Read every value below as a machine-learned estimate of what the stated method would give, not as a calculation or measurement. Some random noise has been added.

With the ML-estimated r²SCAN+rVV10 functional, the work of separation after relaxation for the interface between W(110) and ZrN(001) (rock salt structure) containing 2.4 atoms/nm² of hydrogen (remark: this method has passed no lab check, and failed one on pairs that react) works out to 3.1 J/m^2.
Next is a layer of In(101) on a substrate of NbB(010) (CrB structure) with oxygen at an areal density of 13.1 nm^-2 sandwiched between them (remark: this method has passed no lab check, and failed one on pairs that react), where ML-estimated r²SCAN+rVV10 puts the relaxed work of adhesion at 1.69 J/m^2.
The work of separation (relaxed, with the impurity staying on whichever surface gives the lower energy) for Sb(0001) deposited over a sheet density of 3.4e14 boron atoms per cm² on W2C(111) (ζ-Fe2N structure) (remark: not checked against measurements), according to ML-estimated r2SCAN, is about 1.0 J/m^2.
Estimated impurity-modified work of separation for the Cr(110)/TiSi-terminated Ti5Si3(10-11) (Mn5Si3 structure) stack with a sheet density of 1.2e15 manganese atoms per cm² between the layers (remark: this method has passed no lab check, and failed one on pairs that react) (ML-estimated r²SCAN+rVV10): about 4.0 J/m^2.
Density functional theory with ML-estimated r²SCAN+rVV10 puts the relaxed work of separation (impurity left on the energetically preferred surface) for the W(110)/Nb2O5(110) (B-type pentoxide structure) interface after the addition of chlorine at 0.60 monolayer coverage (remark: this method failed a lab check: a work of adhesion's change between two substrates) at 0.4 J/m^2.
ML-estimated r²SCAN+rVV10 predicts the film-substrate work of separation (including relaxation, with the impurity remaining on the surface where it is more stable) for Nb(110)/SrO-terminated SrTiO3(001) (cubic perovskite structure) with boron at 1/4 monolayer coverage between film and substrate (remark: this method failed a lab check: a work of adhesion's change between two substrates) to be 1.85 J/m^2.
The ML-estimated r²SCAN+rVV10 value of the work of adhesion (energy per area to part the interface into relaxed surfaces, leaving the impurity where the energy is lower) for the Re(0001)-on-Hf-terminated SrHfO3(010) (orthorhombic perovskite structure) interface carrying oxygen impurities at 1.1e15 cm⁻² (remark: this method failed a lab check: a work of adhesion's change between two substrates) is 0.99 J/m^2.
[ML-estimated r2SCAN] The relaxed adhesion energy (work per area to split the interface, minimized over which surface keeps the impurity) for the TiN(001)-on-C-terminated W2C(110) (ζ-Fe2N structure) interface carrying an amount of aluminum equivalent to 1/2 ML (remark: not checked against measurements) is 1.28 J/m^2.
The ML-estimated r²SCAN+rVV10 value of the relaxed interfacial work of separation for the interface between Ag(001) and HfC(001) (rock salt structure) containing boron impurities at 5.6e14 cm⁻² (remark: this method has passed no lab check, and failed one on pairs that react) is about 2.5 J/m^2.
In this work, the work of separation for Au(111) deposited over an amount of hydrogen equivalent to 0.50 ML on TiSi2(001) (C49 structure) (remark: this method has passed no lab check, and failed one on pairs that react) at the ML-estimated r²SCAN+rVV10 level is 1.8 J/m^2.
The relaxed work of separation that ML-estimated r2SCAN assigns to Rh(111) on O-terminated PtCoO2(0001) (delafossite structure) with 14.6 atoms/nm² of sulfur trapped beneath the film (remark: not checked against measurements) is about 0.3 J/m^2.
ML-estimated r2SCAN predicts the interfacial work of separation for Ta(110) deposited over 1.2e15 chlorine atoms per square centimetre on TiB(101) (FeB structure) (remark: not checked against measurements) to be about 1.3 J/m^2.
Q: What is the ML-estimated r²SCAN+rVV10 work of separation (relaxed separated slabs minus the joined interface, per unit area, with the impurity on its preferred side) for the CoAl(110)-on-ZrO2(-111) (baddeleyite structure) interface carrying 12.8 atoms/nm² of aluminum (remark: this method failed a lab check: a work of adhesion's change between two substrates)? A: 1.1 J/m^2.
With the ML-estimated r2SCAN functional, the film-substrate work of separation (including relaxation, with the impurity remaining on the surface where it is more stable) for Ni(111) bonded to ZrO2(100) (polar orthorhombic hafnia structure) with carbon at 1/4 monolayer coverage in between (remark: not checked against measurements) works out to 0.8 J/m^2.
